All values below are estimates from a machine-learned model of what the named method would give, not calculations or measurements. Some random noise has been added.

When the Yb3Ge5/Ge(001) heterointerface hosting the Mo interstitial (remark: an idealized interface) is treated with estimated r2SCAN, the dopant segregation energy is -2.30 eV.
The short answer is that the estimated r2SCAN work of adhesion (energy per area to part the interface into relaxed surfaces, leaving the impurity where the energy is lower) for a layer of TiN(001) on a substrate of CoSi(001) (FeSi structure) with 3.9e14 C atoms per square centimetre sandwiched between them (remark: not checked against measurements) is 1.10 J/m².
In the case of Pd(111) on IrO2(101) (rutile structure) with a sheet density of 3.1e14 N atoms per cm² where the two meet (remark: not checked against measurements), the impurity-modified work of separation from estimated r2SCAN is about 1.4 J/m².
For a system consisting of the first-neighbour pair formed by an extra Cu atom between lattice sites and substitutional Co on the Be site in wurtzite BeO (remark: all defects neutral), the estimated HSE06 defect-pair binding energy is about 2.02 eV.
In this work, the pair binding energy (energy of the isolated neutral defects minus that of the neutral pair) for B on the Ga sublattice and one Ti atom in an interstitial position side by side in In0.5Ga0.5As, with In and Ga in alternate (001) planes (the real alloy is mostly random) at the estimated HSE06 level is 0.6 eV.
